Surrogate-model predictions

- bixbyite In2O3 (Ia-3), Li substituting for In complexed with Na substituting for In (Li_In–Na_In): surrogate HSE pairing energy for (Li_In-Na_In) (q = 0) from Li_In (q = 0) + Na_In (q = 0) (energy released on pairing) 1.82 eV
- alpha-quartz GeO2 (P3121), K on Ge's site next to interstitial Mn: estimated HSE pairing energy for neutral pair from neutral constituents (energy released on pairing) 6.79 eV
- 2H-MoS2 (P6_3/mmc), Nb substituting for Mo complexed with a vacancy on the Mo sublattice (Nb_Mo–V_Mo): ML-estimated HSE (remark: shallow levels aren't counted) (−1/−2) CTL above the VBM 0.65 eV
- diamond (C), Be at a substitutional site complexed with interstitial Cl (Be_C–Cl_i): ML-predicted HSE pairing energy for E_F at the CBM (energy released on pairing) 1.17 eV
- α-Al2O3 (R-3c), Sn substituting for Al complexed with Zr substituting for Al (Sn_Al–Zr_Al): ML-HSE pairing energy for E_F at midgap (energy released on pairing) -0.39 eV
- ferroelectric orthorhombic HfO2, Zr substituting for Hf complexed with interstitial Fe (Zr_Hf–Fe_i): ML-HSE pairing energy for (Zr_Hf-Fe_i) (q = +1) from Zr_Hf (q = 0) + Fe_i (q = +1) (energy released on pairing) 0.01 eV
- ordered Hf0.5Zr0.5O2 (Pc), Te substituting for O complexed with a vacancy on the Zr sublattice (Te_O–V_Zr), ordered alloy: surrogate HSE (remark: shallow levels aren't counted) (+2/0) CTL above the VBM 2.03 eV
- monoclinic ZrO2 (P2_1/c), Ba substituting for Zr complexed with interstitial Ni (Ba_Zr–Ni_i): ML-HSE pairing energy for neutral pair from neutral constituents (energy released on pairing) 3.56 eV
- wurtzite GaN (P6_3mc), interstitial N complexed with interstitial Ni (N_i–Ni_i): ML-HSE pairing energy for (N_i-Ni_i) (q = -1) from N_i (q = -1) + Ni_i (q = 0) (energy released on pairing) 0.97 eV
- HfSiO4 (I4_1/amd), Ge substituting for Si complexed with N substituting for O (Ge_Si–N_O): estimated HSE pairing energy for E_F at midgap (energy released on pairing) 0.34 eV
- monoclinic Ga2O3, Cu substituting for Ga complexed with S substituting for O (Cu_Ga–S_O): ML-predicted HSE (remark: shallow levels aren't counted) (+2/0) CTL above the VBM 2.03 eV
- CuAu-I ordered In0.5Ga0.5As (P-4m2), Cu substituting for In complexed with interstitial Cu (Cu_In–Cu_i), ordered alloy: ML-estimated HSE pairing energy for neutral pair from neutral constituents (energy released on pairing) 1.22 eV
- A-La2O3, C substituting for La complexed with Nb substituting for La (C_La–Nb_La): ML-estimated HSE pairing energy for (C_La-Nb_La) (q = +5) from C_La (q = +3) + Nb_La (q = +2) (energy released on pairing) 0.29 eV
- ZB GaAs, interstitial Cr complexed with interstitial vanadium: ML-estimated HSE pairing energy for (Cr_i-vanadium_i) (q = +1) from Cr_i (q = 0) + vanadium_i (q = +1) (energy released on pairing) 0.8 eV
- BN (F-43m), O substituting for N complexed with P substituting for N (O_N–P_N): ML-estimated HSE pairing energy for neutral pair from neutral constituents (energy released on pairing) 0.31 eV
- rhombohedral LaAlO3 (R-3c), Sn substituting for Al complexed with interstitial Co (Sn_Al–Co_i): estimated HSE pairing energy for neutral pair from neutral constituents (energy released on pairing) 0.44 eV